Estimated by a model fitted to DFT

estimated r2SCAN+rVV10 predicts that the Pd (001)–MgTiO<sub>3</sub> (10−14) interface (remark: this method failed a lab check: a work of adhesion's change between two substrates) has a work of separation of 1.12 J m⁻².

estimated r2SCAN+rVV10 predicts that the NaCl (100)/NdN (100) interface has a work of separation of 0.42 J m⁻².

estimated r2SCAN+rVV10 gives the ZrW<sub>2</sub> (110)/RuO<sub>2</sub> (100) interface a work of separation of 6.1 J m⁻².

estimated r2SCAN+rVV10 predicts that the Ca (100)/Ti<sub>5</sub>Al<sub>2</sub>C<sub>3</sub> (0001) interface has a work of separation of 1.94 J m⁻².